ML-r2SCAN+U predicts that Ge3CoF8 in C222 (at 300 K) has an isotope-pure lattice thermal conductivity (LTC) of 0.77 W/mK. ML-r2SCAN+rVV10 with HSE06 band edges predicts that the tetragonal PrOCl(001)/tetragonal InGaAs2(001) [zincblende (100)] heterojunction (remark: 4f levels left out) has a valence band offset (PrOCl relative to InGaAs2) of -3.33 eV. ML-r2SCAN+rVV10 with HSE06 band edges predicts that the point defect F_Se in Tl3BSe3 in P21/m (in the growth that favours it most) (remark: further charges may be stable) has a formation energy ΔE_f with the Fermi level at the center of the bandgap of 0.92 eV. ML-r2SCAN+rVV10 gives ZrTe2Se in Pm a predicted band gap of 0.00 eV. ML-HSE06, on the structure from r2SCAN predicts that sodium metagallate (NaGaO2) in R-3m has an electronic contribution to the relative permittivity at the HSE06 level of 3.18. ML-r2SCAN predicts that the (01-12) face of MgB9N in R-3m (from the bulk band edges) has an ionisation energy of 5.30 eV. an ML model of a dielectric-dependent hybrid with spin–orbit coupling gives the junction between Sr0.5Pb0.5Zr0.25Sn0.75O3 and CaZrxSn1−xO3 (x = 0.75), strained to NaTaO3 (001) (remark: this method failed a lab check) a conduction band offset (CaZr0.75Sn0.25O3 relative to Sr0.5Pb0.5Zr0.25Sn0.75O3) of 1.29 eV. ML-r2SCAN gives amorphous ZrO2 with a WZn metal gate, interfacial oxygen 4.5 nm⁻² (remark: a learned potential made the glass) a rigid work of separation of 2.86 J m-2. ML-r2SCAN+rVV10 gives amorphous Fe68H32 at 2.452 g/cm³ (remark: a learned potential made the glass) a ΔE_f of 0.26 eV/atom. ML-r2SCAN+rVV10 with HSE06 band edges predicts that the point defect As_Mo in molybdenum(IV) selenide (MoSe2) in R3m (remark: further charges may be stable) has an E(0/+) - E_VBM of 0.05 eV. ML-HSE06 predicts that Al2Nb5Na4Sb3O23 in Pnma has an electronic dielectric constant of 4.30. ML-r2SCAN gives RuCoB in Pnma a predicted band gap of 0.00 eV. ML-r2SCAN predicts that Sr and Ag on each other's sites in GaAg3SrSe4 in P-42m (charge: 0) has a close anti-site pair energy of 1.26 eV. ML-r2SCAN+rVV10 predicts that bilayer V2NiS6 (remark: this method failed a lab check) has a work of adhesion (W_ad) of 0.356 J m-2. ML-r2SCAN+rVV10 predicts that the (113) face of Al4CoPr in Pmma has a vacuum work function of 4.11 eV. ML-r2SCAN gives the (103) face of Mn2SrAs2 in I4/mmm a surface formation energy of 0.64 J m-2. ML-HSE06 with spin–orbit coupling gives the junction between Si1−xGex (x = 0.96875) and Ge, strained to Si0.125Ge0.875 (001) (remark: this method failed a lab check) a conduction band offset (Ge relative to Si0.03125Ge0.96875) of -0.01 eV. ML-r2SCAN+rVV10 with HSE06 band edges predicts that the rhombohedral GeSb2Te4(0001)/rhombohedral UO2F2(0001) heterojunction has a valence band offset (GeSb2Te4 relative to UO2F2) of 3.55 eV. ML-r2SCAN+rVV10 with HSE06 band edges predicts that the point defect N_S in W2SeS3 in Pm (remark: further charges may be stable) has an E(-/0) - E_VBM of 0.10 eV. ML-r2SCAN+rVV10 predicts that C20H34Li4O8 in P-1 has a predicted band gap of 4.53 eV. ML-HSE06 gives zinc aluminum sulfide (ZnAl2S4) in I-4 an electronic dielectric constant of 4.61. ML-HSE06 predicts that MoVAgS4 in Pmma has an electronic dielectric constant of 11.1. ML-r2SCAN+rVV10 predicts that P63/mmc Os(10-11) on P-3m1 HfS2(0001) (remark: this method failed a lab check) has an ideal work of separation (W_sep) of 1.42 J m-2. ML-r2SCAN+U gives NiSc4Ca2SeO11 in R3m a bulk modulus B of 130 GPa.